BaMgZn (P-62m, no. 189) by ML-DFT-r2SCAN -> ε_2 at 0.75 eV excluding the intraband (Drude) term 45.8
Rh4Au3Cu4 (Immm, no. 71) by ML-DFT-r2SCAN -> ε_2 at 0.75 eV excluding the intraband (Drude) term 86
Sc2ZnIn (Fm-3m, no. 225) by ML-DFT-r2SCAN -> ε_2 at 0.75 eV excluding the intraband (Drude) term 13.0
TaNb3Re2C4 (P-6m2, no. 187) by ML-DFT-r2SCAN -> ε_2 at 0.75 eV excluding the intraband (Drude) term 27.4
CaAg4Rh4 (I4/m, no. 87) by ML-DFT-r2SCAN -> ε_2 at 0.75 eV excluding the intraband (Drude) term 56
Y2GeZn (Pmma, no. 51) by ML-DFT-r2SCAN -> ε_2 at 0.75 eV excluding the intraband (Drude) term 26.8
YOs2 (Fd-3m) by ML-DFT-r2SCAN -> ε_2 at 0.75 eV excluding the intraband (Drude) term 61
YZrRu2 (P4/mmm, no. 123) by ML-DFT-r2SCAN -> ε_2 at 0.75 eV excluding the intraband (Drude) term 14.3
Hf2Zr3Ni25P10 (Immm, no. 71) by ML-DFT-r2SCAN -> ε_2 at 0.75 eV excluding the intraband (Drude) term 47.8
BaLaMgSi3 (P-3m1, no. 164) by ML-DFT-r2SCAN -> ε_2 at 0.75 eV excluding the intraband (Drude) term 25.1
CuPd2Pt4 (C2/m) by ML-DFT-r2SCAN -> ε_2 at 0.75 eV excluding the intraband (Drude) term 116
Ca5Zn3Ga14Pd6 (Cmcm, no. 63) by ML-DFT-r2SCAN -> ε_2 at 0.75 eV excluding the intraband (Drude) term 54
ordered Hf0.5Zr1.5N (P-3m1, no. 164) by ML-DFT-r2SCAN -> ε_2 at 0.75 eV excluding the intraband (Drude) term 28.1
Y2Pt4Ge3Bi (P-4m2, no. 115) by ML-DFT-r2SCAN -> ε_2 at 0.75 eV excluding the intraband (Drude) term 35.8
NbIr (Pnma) by ML-DFT-r2SCAN -> ε_2 at 0.75 eV excluding the intraband (Drude) term 50.0
TiCoGa5 (P4/mbm, no. 127) by ML-DFT-r2SCAN -> ε_2 at 0.75 eV excluding the intraband (Drude) term 27.8